Within ML-r2SCAN+rVV10, glassy 72.4B2O3-27.6SiO2 (mol%) (remark: a learned potential made the glass) is found to have a ΔE_form of -2.62 eV/atom.

Within ML-r²SCAN, a TaB2/Si(110) Schottky junction, with Sc segregated at the interface is found to have a specific interfacial energy of 0.50 J/m².

Within ML-r2SCAN+rVV10, Pm-3m LaMg(110) on P-4m2 Ga2AsP(001) [zincblende (100)] (remark: this method failed a lab check) is found to have a work of separation of 2.21 J/m².

Mg at the Cu position in YCuO2 (R-3m, #166) (at the allowed chemical potentials that minimize its formation energy) was studied in ML-r2SCAN with HSE06 band edges (remark: further charges may be stable), where its formation energy for E_F in the middle of the band gap equals 2.92 eV.